Machine-learning estimates, not calculations

Within surrogate r²SCAN+rVV10, Pm-3m YbIn(111) on R-3m Bi(0001) is found to have a work of separation per unit area of 1.1 J/m^2.